Machine-learning estimates, not calculations

perovskite NdScO3(101)/tetragonal Sr3Ti2O7(001) was studied in estimated r2SCAN+rVV10, where its interface separation energy equals 1.89 J m-2.
Within estimated r2SCAN+rVV10, C2/m Ni3Sn4(100) on Fm-3m VN(100) is found to have an interface separation energy of 1.95 J m-2.